Surrogate-model predictions

compound & symmetry & system & theory & remark & result \\
\hline
C & Fd-3m & B on C's site next to Br on C's site & surrogate HSE06 & shallow levels aren't counted & transition level ε(+/0) measured from the VBM 3.05 eV \\
monoclinic Ga2O3 & - & C–Sn complex (CGa–SnGa) & ML-predicted HSE06 & - & binding energy of the complex (energy released on pairing) for Fermi level at the host's own trapped hole's level -0.31 eV \\
diamond cubic Si & No. 227 & Cl–Co complex (Cl_Si–Co_i) & surrogate HSE06 & shallow levels aren't counted & transition level ε(+/0) measured from the VBM 0.73 eV \\
rhombohedral LiTaO3 & - & W_i diffusion, +2 charge state & ML-estimated r²SCAN & - & migration barrier 1.96 eV \\
theta-Al2O3 & - & S–Zn complex (SO–ZnAl) & ML-HSE06 & - & binding energy of the complex (energy released on pairing) for EF at midgap 0.42 eV \\
beta-Si3N4 & - & Li–Si complex (LiSi–SiN) & surrogate HSE06 & - & binding energy of the complex (energy released on pairing) for Li_Si^- + Si_N^+ → (Li_Si-Si_N)^0 5.52 eV \\
anatase TiO2 & I41/amd & La on Ti's site next to interstitial H & surrogate HSE06 & - & binding energy of the complex (energy released on pairing) for EF at midgap 0.08 eV \\
3C-SiC & - & Pd–Ni complex (Pd_Si–Ni_i) & ML-predicted HSE06 & - & binding energy of the complex (energy released on pairing) for Pd_Si^- + Ni_i^0 → (Pd_Si-Ni_i)^- 0.95 eV \\
zinc-blende BAs & - & C_i diffusion, +2 charge state & ML-r²SCAN & - & migration barrier 1.14 eV \\
tetragonal SnO & - & Cr_i diffusion, +2 charge state & ML-predicted r²SCAN & - & migration barrier 0.74 eV \\
fluorite CaF2 & - & Ga–Cr complex (Ga_Ca–Cr_i) & ML-HSE06 & shallow levels aren't counted & transition level ε(2-/3-) measured from the VBM 9.2 eV \\
hexagonal La2O3 & P-3m1 & N on O's site next to Zn on La's site & ML-predicted HSE06 & shallow levels aren't counted & transition level ε(3+/2+) measured from the VBM 1.97 eV \\
GaSb-I & - & W–C complex (W_Ga–C_i) & ML-estimated HSE06 & - & binding energy of the complex (energy released on pairing) for EF at the CBM 0.98 eV \\
zinc-blende GaAs & - & Nb–vacancy complex (NbGa–VAs) & surrogate HSE06 & shallow levels aren't counted & transition level ε(0/-) measured from the VBM 0.86 eV \\
zinc-blende SiGe & - & Sn–Be complex (Sn_Ge–Be_i), long-range-ordered alloy & ML-predicted HSE06 & - & binding energy of the complex (energy released on pairing) for neutral pair from neutral constituents 0.19 eV \\
HfZrO4 & No. 7 & K–Sb complex (KHf–SbZr), long-range-ordered alloy & ML-HSE06 & - & binding energy of the complex (energy released on pairing) for neutral pair from neutral constituents 3.76 eV \\
wurtzite BeO & - & Va_Be-mediated Y_Be diffusion, -1 charge state & estimated r²SCAN & - & migration barrier 2.51 eV \\
orthorhombic Si2N2O & - & Re_i diffusion, +1 charge state & ML-predicted r²SCAN & - & migration barrier 0.94 eV \\
m-HfO2 & - & Li–C complex (Li_Hf–C_i) & estimated HSE06 & - & binding energy of the complex (energy released on pairing) for neutral pair from neutral constituents 7.93 eV \\
cubic In2O3 & - & Nb–vacancy complex (NbIn–VIn) & estimated HSE06 & - & binding energy of the complex (energy released on pairing) for Nb_In^2+ + Va_In^0 → (Nb_In-Va_In)^2+ 0.97 eV \\
monoclinic ZrO2 & No. 14 & Ba–N complex (BaZr–NO) & ML-predicted HSE06 & - & binding energy of the complex (energy released on pairing) for EF at the CBM -0.72 eV \\
CuAu-type InGaAs2 & - & O–Ta complex (OAs–TaIn), long-range-ordered alloy & estimated HSE06 & shallow levels aren't counted & transition level ε(2+/+) measured from the VBM 0.07 eV \\
zinc-blende ZnSe & F-43m & Si on Se's site next to a vacancy of Zn & estimated HSE06 & shallow levels aren't counted & transition level ε(2+/0) measured from the VBM 0.63 eV \\
2H-AlN & - & As–Ba complex (AsN–BaAl) & ML-estimated HSE06 & - & binding energy of the complex (energy released on pairing) for As_N^+ + Ba_Al^0 → (As_N-Ba_Al)^+ 1.63 eV \\
bixbyite Y2O3 & - & Ar_i diffusion, neutral & ML-predicted HSE06 & - & migration barrier 1.4 eV \\
InGaZnO$_4$ & No. 10 & complex of potassium on the zinc site and yttrium on the indium site, an ordered alloy & surrogate HSE06 & - & binding energy of the complex (energy released on pairing) for neutral pair from neutral constituents 0.07 eV \\
ceria (CeO2) & Fm-3m & Sc on Ce's site next to interstitial Fe & estimated HSE06 & shallow levels aren't counted & transition level ε(2+/+) measured from the VBM 1.77 eV \\
Ge & Fd-3m & Lu migration by the interstitial mechanism, diamond-cubic, charge +3 & ML-predicted HSE06 & - & migration barrier 1.46 eV \\
hexagonal GeO2 & - & S–Sc complex (SO–ScGe) & estimated HSE06 & - & binding energy of the complex (energy released on pairing) for S_O^2+ + Sc_Ge^+ → (S_O-Sc_Ge)^3+ 3.18 eV \\
h-BN & P63/mmc & Sr on B's site next to a vacancy of B & estimated HSE06 & - & binding energy of the complex (energy released on pairing) for neutral pair from neutral constituents 5.17 eV \\
HfSiO4 & No. 141 & Al–vacancy complex (AlSi–VSi) & ML-estimated HSE06 & shallow levels aren't counted & transition level ε(-/2-) measured from the VBM 2.57 eV \\
antiferrodistortive SrTiO3 & - & vacancy–Cl complex (Va_O–Cl_i) & ML-HSE06 & shallow levels aren't counted & transition level ε(2+/+) measured from the VBM 2.38 eV \\